Q: What does ML-r2SCAN+rVV10 give for bilayer MoS3 (remark: this method failed a lab check)?
A: The separation work is 0.32 J/m^2.

Q: What does ML-r2SCAN meta-GGA give for Ti<sub>4</sub>Ge<sub>2</sub>C<sub>3</sub> [P1]?
A: The elastic shear modulus is 116 GPa.

Task: estimate the ML-r2SCAN meta-GGA result for the W<sub>6</sub>IrAu(210) surface [Pm-3].
Answer: work function Φ 4.7 eV

Q: What does ML-r2SCAN meta-GGA give for the Li<sub>5</sub>Lu<sub>4</sub>Si<sub>2</sub>IrO<sub>14</sub>(100) surface [C2/m]?
A: The ionization energy is 3.8 eV.

Q: What does ML-r2SCAN meta-GGA give for Y3IrGa3 [C2/m]?
A: The plasma frequency ω<sub>p</sub> is 2.5 eV.

Q: What does an ML model of a dielectric-dependent hybrid+SOC give for the KTaO<sub>3</sub>/LaScO<sub>3</sub> interface on a (001) SrTiO<sub>3</sub> substrate (remark: this method failed a lab check)?
A: The valence-band offset (KTaO<sub>3</sub> minus LaScO<sub>3</sub>) is -0.3 eV.

Q: What does ML-r2SCAN meta-GGA give for the (001) surface of Ca2MgNi2 [Immm]?
A: The work function Φ is 2.3 eV.

Q: What does ML-r2SCAN with hybrid band edges give for the amorphous Ga<sub>2</sub>O<sub>3</sub>/GaN insulator-semiconductor interface (remark: a learned potential made the glass; this method failed a lab check)?
A: The conduction-band offset ΔE<sub>c</sub> (Ga<sub>2</sub>O<sub>3</sub> minus GaN) is 0.3 eV.

Q: What does ML-HSE06+SOC give for the MgS<sub>0.375</sub>Se<sub>0.3125</sub>Te<sub>0.3125</sub>/ZnCdTe (Zn fraction 0.8125) interface on a (001) Zn<sub>0.8125</sub>Mg<sub>0.1875</sub>Te substrate (remark: this method failed a lab check)?
A: The valence-band offset (MgS<sub>0.375</sub>Se<sub>0.3125</sub>Te<sub>0.3125</sub> minus Zn<sub>0.8125</sub>Cd<sub>0.1875</sub>Te) is -1.1 eV.

Q: What does ML-r2SCAN+rVV10 give for the BiSe<sub>2</sub>O<sub>5</sub>(OH) bilayer (remark: this method failed a lab check)?
A: The separation work is 0.30 J/m^2.

Task: estimate the ML-r2SCAN meta-GGA result for H and Ir on each other's sites in Ir4H3 [C2/c] (charge: 0).
Answer: close anti-site pair energy 2.2 eV

Task: estimate the ML-r2SCAN+rVV10 result for SrCo<sub>3</sub>Sn<sub>6</sub>Sb<sub>8</sub> [Cm].
Answer: predicted E<sub>gap</sub> 0.0 eV

Task: estimate the ML-r2SCAN+rVV10 result for Be(0001) bonded to Si-terminated RuSi(111) (caesium chloride type) (remark: this method failed a lab check).
Answer: work of interfacial separation per unit area 2.7 J/m^2

Task: estimate the ML model of a dielectric-dependent hybrid+SOC result for the β-(In<sub>0.125</sub>Ga<sub>0.875</sub>)<sub>2</sub>O<sub>3</sub>/β-Al<sub>1.25</sub>In<sub>0.5</sub>Ga<sub>0.25</sub>O<sub>3</sub> interface on a (001) β-Al<sub>1.5</sub>In<sub>0.5</sub>O<sub>3</sub> substrate (remark: this method failed a lab check).
Answer: conduction-band offset (β-Al<sub>1.25</sub>In<sub>0.5</sub>Ga<sub>0.25</sub>O<sub>3</sub> minus β-In<sub>0.25</sub>Ga<sub>1.75</sub>O<sub>3</sub>) 0.6 eV

Q: What does ML-r2SCAN meta-GGA give for Mg<sub>5</sub>Cu<sub>2</sub>O<sub>7</sub> [R-3m]?
A: The high-frequency dielectric constant ε<sub>∞</sub> (r2SCAN) is 4.3.

Q: What does ML-r2SCAN meta-GGA give for Sr2Pt3Sn [R-3m]?
A: The elastic shear modulus is 39 GPa.